Surrogate-model predictions

[ML-estimated r2SCAN+rVV10] CoSn(0001) [P6/mmm] on a HfPdSn(110) [F-43m] substrate (remark: this method failed a lab check: work of separation): work of separation (WoS) = 3.39 J m-2
[ML-estimated r2SCAN+rVV10] MoB(001) [I4₁/amd] on a TaB(001) [Cmcm] substrate: work of separation (WoS) = 4.94 J m-2
[ML-estimated r2SCAN+rVV10] Hf(0001) deposited on 4H-type SiC(11−20) (remark: this method failed its lab check): interfacial cleavage energy = 4.31 J m-2
[ML-estimated r2SCAN+rVV10] Fm-3m YSb(100) on P4/nmm AgLaOS(102) (remark: this method failed a lab check: work of separation): work of separation (WoS) = 0.83 J m-2
[ML-estimated r2SCAN+rVV10] Bi(0001) [R-3m] on a MnIr(112) [P4/mmm] substrate: work of separation (WoS) = 1.96 J m-2
[ML-estimated r2SCAN+rVV10] Pt₂Si(101) [I4/mmm] on a RuSi(100) [P2₁3] substrate (remark: this method failed a lab check: work of separation): work of separation (WoS) = 3.34 J m-2
[ML-estimated r2SCAN+rVV10] Ru₂Si(010) [Pnma] on a GeO₂(110) [P4₂/mnm] substrate (remark: this method failed a lab check: work of separation): work of separation (WoS) = 1.43 J m-2
[ML-estimated r2SCAN+rVV10] NbRu(111) [P4/mmm] on an Ag(100) [Fm-3m] substrate: work of separation (WoS) = 2.87 J m-2
[ML-estimated r2SCAN+rVV10] La(111) deposited on C-terminated W₂C(110) (remark: this method has passed no lab check, and failed one on pairs that react): interfacial cleavage energy = 3.42 J m-2
[ML-estimated r2SCAN+rVV10] Ca₃BiN(100) [Pm-3m] on a Ga₂O₃(10-11) [R-3c] substrate: work of separation (WoS) = 2.31 J m-2
[ML-estimated r2SCAN+rVV10] NbN(100) [Fm-3m] on a TbTe(100) [Fm-3m] substrate: work of separation (WoS) = 1.19 J m-2
[ML-estimated r2SCAN+rVV10] GaSb(100) [F-43m] on a PbS(110) [Fm-3m] substrate: work of separation (WoS) = 0.8 J m-2
[ML-estimated r2SCAN+rVV10] Ag(111) [Fm-3m] on a RbHgF₃(110) [Pm-3m] substrate (remark: this method failed a lab check: work of separation): work of separation (WoS) = 1.14 J m-2
[ML-estimated r2SCAN+rVV10] LuS(100) [Fm-3m] on a Zr₂Si(101) [I4/mcm] substrate: work of separation (WoS) = 1.83 J m-2
[ML-estimated r2SCAN+rVV10] Pbcn Mo2C(010) on P4/mmm TiAl(001): work of separation (WoS) = 5.05 J m-2
[ML-estimated r2SCAN+rVV10] ZnGeP₂(100) [I-42d] on a LiBr(100) [Fm-3m] substrate: work of separation (WoS) = 0.35 J m-2